ML estimates for real and hypothetical materials (not calculations)

## Na2WO4 [Pnma], (001) surface plane
ML-r2SCAN results
γ_surf: 0.4 J/m^2

## CsLa(CO3)2 [C2/c], (101) surface plane
ML-r2SCAN results
γ_surf: 0.4 J/m^2

## MgZn2Cu3Hg3Au3Se12 [I-4], (102) surface plane
ML-r2SCAN results
γ_surf: 0.3 J/m^2

## Ni6ZrO8 [Cmcm], (001) surface plane
ML-r2SCAN results
γ_surf: 1.2 J/m^2

## ThSb10Te21 [Cmmm], (100) surface plane
ML-r²SCAN+rVV10 results
γ_surf: 0.2 J/m^2

## Mn8Cu6SnPd9 [P-6m2], (11-20) surface plane
ML-r2SCAN results
γ_surf: 1.5 J/m^2

## CsScSeS [R3m], (01-18) surface plane
ML-r²SCAN+rVV10 results
γ_surf: 0.4 J/m^2

## KGaH3 [C2/m], (100) surface plane
ML-r2SCAN results
γ_surf: 0.2 J/m^2

## Hf2Co3Ni4 [C2], (11-4) surface plane
ML-r2SCAN results
γ_surf: 2.5 J/m^2

## AgAl2 [I4/mcm], (110) surface plane
ML-r2SCAN results
γ_surf: 0.9 J/m^2

## ScMoN3 [Imma], (101) surface
ML-r2SCAN results
γ_surf: 0.9 J/m^2

## Cr4CoIr3 [I4/mmm], (001) surface
ML-r2SCAN results
γ_surf: 2.6 J/m^2

## HfSiO4 [P21/c], (010) surface
ML-r²SCAN+D4 results
γ_surf: 1.1 J/m^2

## Mo3Pt [Pm-3n], (100) surface plane
ML-r²SCAN+rVV10 results
γ_surf: 3.2 J/m^2

## Y5ScSe6 [C2/m], (20-1) surface plane
ML-r²SCAN+rVV10 results
γ_surf: 0.8 J/m^2

## SrCu2P2 [P4/nmm], (110) surface
ML-r²SCAN+rVV10 results
γ_surf: 1.0 J/m^2